Machine-learning estimates, not calculations

{"formula": "diamond cubic Si", "case": "substitutional P next to Li at an interstitial site", "xc": "surrogate DFT-HSE06", "binding energy (positive if they attract) (P_Si(+1) + Li_i(+1) + 2 e⁻ → P_Si–Li_i(0)) [eV]": -0.01}
{"formula": "ZnGaInO₄", "sg": "P2/m", "case": "Nb on the In site next to Sn on the Zn site, modeled as an ordered alloy", "xc": "ML-estimated DFT-HSE06", "binding energy (positive if they attract) (Fermi level at the valence band's top) [eV]": -0.96}
{"formula": "4H-SiC", "sg": "P63mc", "case": "N on C's site next to Sb on C's site", "xc": "estimated DFT-HSE06", "remark": "shallow levels aren't counted", "transition level above valence band (+1/0) [eV]": 2.76}
{"formula": "α-quartz GeO₂", "case": "Ag diffusing interstitially, doubly positive", "xc": "estimated DFT-r2SCAN", "migration barrier [eV]": 0.28}
{"formula": "wurtzite GaN", "case": "As on the N site next to Ni at an interstitial site", "xc": "ML-DFT-HSE06", "binding energy (positive if they attract) (Fermi level at the conduction band's bottom) [eV]": 0.29}
{"formula": "α-Al₂O₃", "case": "Zn on the Al site next to F at an interstitial site", "xc": "surrogate DFT-HSE06", "binding energy (positive if they attract) (Zn_Al(0) + F_i(+1) → Zn_Al–F_i(+1)) [eV]": 0.46}
{"formula": "monoclinic HfO₂", "sg": "P2₁/c", "case": "As on the O site next to Na on the Hf site", "xc": "ML-predicted DFT-HSE06", "remark": "shallow levels aren't counted", "transition level above valence band (+4/+2) [eV]": 1.85}
{"formula": "diamond (C)", "case": "Li at an interstitial site next to Na at an interstitial site", "xc": "ML-predicted DFT-HSE06", "remark": "shallow levels aren't counted", "transition level above valence band (+1/0) [eV]": 3.38}
{"formula": "beta-Ga₂O₃", "sg": "C2/m", "case": "Be on the Ga site next to Nb on the Ga site", "xc": "ML-estimated DFT-HSE06", "binding energy (positive if they attract) (Be_Ga(-1) + Nb_Ga(0) → Be_Ga–Nb_Ga(-1)) [eV]": 0.15}
{"formula": "CaF2", "sg": "Fm-3m", "case": "Al migration by the interstitial mechanism, fluorite-type, charge -1", "xc": "ML-DFT-HSE06", "migration barrier [eV]": 0.87}
{"formula": "low quartz (SiO₂)", "case": "C on the Si site next to Na on the Si site", "xc": "surrogate DFT-HSE06", "binding energy (positive if they attract) (C_Si(+1) + Na_Si(+1) → C_Si–Na_Si(+2)) [eV]": 1.44}
{"formula": "zinc blende ZnSe", "case": "W diffusing interstitially, net charge +4", "xc": "ML-estimated DFT-HSE06", "migration barrier [eV]": 1.6}
{"formula": "h-BN", "sg": "P6₃/mmc", "case": "Cu on the B site next to C at an interstitial site", "xc": "ML-DFT-HSE06", "binding energy (positive if they attract) (between neutral defects) [eV]": 3.84}
{"formula": "cassiterite (SnO₂)", "case": "Ca on the Sn site next to Ni at an interstitial site", "xc": "ML-estimated DFT-HSE06", "binding energy (positive if they attract) (Ca_Sn(-1) + Ni_i(+2) → Ca_Sn–Ni_i(+1)) [eV]": 2.53}
{"formula": "zinc blende SiGe", "case": "vacant Si site next to Na at an interstitial site, modeled as an ordered alloy", "xc": "ML-predicted DFT-HSE06", "remark": "shallow levels aren't counted", "transition level above valence band (-1/-2) [eV]": 0.69}
{"formula": "monoclinic ZrO₂", "sg": "P2₁/c", "case": "Fe at an interstitial site next to Ni at an interstitial site", "xc": "ML-estimated DFT-HSE06", "binding energy (positive if they attract) (between neutral defects) [eV]": 0.44}